Surrogate-model predictions

Q: What does ML-estimated r²SCAN+rVV10 give for a film of hexagonal Zr$_5$Al$_3$C(0001) on hexagonal HfB$_2$(0001)?
A: The work of separation is 5.4 J/m².

Task: estimate the ML-estimated r²SCAN+rVV10 result for I-43d Y2C3(110) on Fm-3m PbS(110) (remark: this method failed a lab check: work of separation).
Answer: work of separation 1.9 J/m²

Task: estimate the ML-estimated r²SCAN+rVV10 result for a film of tetragonal Sn(110) on cubic Mg$_3$NF$_3$(100) (remark: this method failed a lab check: work of separation).
Answer: work of separation 0.5 J/m²

Q: What does ML-estimated r²SCAN+rVV10 give for a film of cubic LaAlO$_3$(110) on c-BN(110)?
A: The work of separation is 1.9 J/m².

Q: What does ML-estimated r²SCAN+rVV10 give for a film of cubic LaPb$_3$(110) on rock-salt KH(110) (remark: this method failed a lab check: work of separation)?
A: The work of separation is 0.6 J/m².

Q: What does ML-estimated r²SCAN+rVV10 give for P4/mmm NbIr(110) on Fd-3m TiW(100) [bcc (100)]?
A: The work of separation is 4.8 J/m².

Q: What does ML-estimated r²SCAN+rVV10 give for a film of hexagonal Pt$_2$Si$_3$(0001) on cubic YP(100)?
A: The work of separation is 1.8 J/m².

Task: estimate the ML-estimated r²SCAN+rVV10 result for a film of cubic Sr$_3$SnO(100) on α-B$_6$O(01-12) (remark: this method failed a lab check: work of separation).
Answer: work of separation 2.4 J/m²